Machine-learning estimates for materials that may not exist.

ML-r²SCAN+rVV10 gives the Os (10-10)/WSi2N4 monolayer contact an unrelaxed work of adhesion of 0.5 J/m^2. ML-r²SCAN+rVV10 predicts that the Ga (010)/WSi2N4 monolayer contact has an unrelaxed work of adhesion of 0.3 J/m^2. ML-r²SCAN+rVV10 gives monolayer Bi2Te3 on Ta2Se an unrelaxed work of adhesion of 0.3 J/m^2. ML-r²SCAN+rVV10 gives monolayer ZrNCl on ZrSiSe an unrelaxed work of adhesion of 0.2 J/m^2. ML-r²SCAN+rVV10 gives the WSi2 (110)/SnSe2 monolayer contact an unrelaxed work of adhesion of 2.6 J/m^2. ML-r²SCAN+rVV10 gives monolayer SnS2 on Rh(100) an unrelaxed work of adhesion of 5.8 J/m^2. ML-r²SCAN+rVV10 predicts that the Fe (110)/InSe monolayer contact has an unrelaxed work of adhesion of 2.3 J/m^2. ML-r²SCAN+rVV10 gives the ZrSiSe/GaSe monolayer contact an unrelaxed work of adhesion of 0.3 J/m^2.